Surrogate-model predictions

β-Ga2O3, diffusion of Ga-site Re via Ga vacancies, singly positive / estimated HSE06 / migration barrier 3.01 eV
diamond-cubic C, diffusion of C-site Hf via C vacancies, doubly negative / estimated r2SCAN / migration barrier 8.35 eV
monoclinic hafnium zirconium oxide HfZrO4 (No. 7), complex formed by substitutional Mg on the Zr site and substitutional Na on the Hf site, ordered alloy structure / estimated HSE06 (remark: shallow levels aren't counted) / E_CBM - E(-2/-3) 3.97 eV
bixbyite In2O3 (Ia-3), Zn on In's site next to interstitial Fe / surrogate HSE06 / association energy (energy cost of separating the pair) for Zn(In)′ + Fe(i)•• ⇌ (Zn(In)–Fe(i))• 1.55 eV
monoclinic HfO2 (No. 14), complex formed by substitutional As on the Hf site and substitutional Re on the Hf site / estimated HSE06 (remark: shallow levels aren't counted) / E(+4/+3) - E_VBM 1.73 eV
2H-WS2, complex formed by substitutional Hf on the W site and substitutional Ta on the W site / ML-HSE06 (remark: shallow levels aren't counted) / E(-1/-2) - E_VBM 0.68 eV
anatase TiO2, complex formed by substitutional Mo on the Ti site and interstitial H / surrogate HSE06 / association energy (energy cost of separating the pair) for Fermi level at the host's own trapped hole's level -0.15 eV
zircon (ZrSiO4), complex formed by substitutional Ge on the Zr site and substitutional Mn on the Zr site / ML-HSE06 / association energy (energy cost of separating the pair) for Ge(Zr)× + Mn(Zr)′ ⇌ (Ge(Zr)–Mn(Zr))′ 0.12 eV
fluorite CaF2, complex formed by substitutional As on the F site and interstitial H / ML-predicted HSE06 / association energy (energy cost of separating the pair) for As(F)•• + H(i)• ⇌ (As(F)–H(i))••• 0.03 eV
2H-AlN, complex formed by substitutional S on the N site and interstitial C / surrogate HSE06 / association energy (energy cost of separating the pair) for neutral pair from neutral constituents 2.59 eV
cubic Sc2O3, complex formed by substitutional Si on the O site and substitutional Ta on the Sc site / ML-HSE06 (remark: shallow levels aren't counted) / E_CBM - E(+6/+4) 3.41 eV
tetragonal HfSiO4 (No. 141), complex formed by substitutional B on the Si site and substitutional Fe on the Si site / ML-predicted HSE06 / association energy (energy cost of separating the pair) for B(Si)′ + Fe(Si)′ ⇌ (B(Si)–Fe(Si))′′ -0.11 eV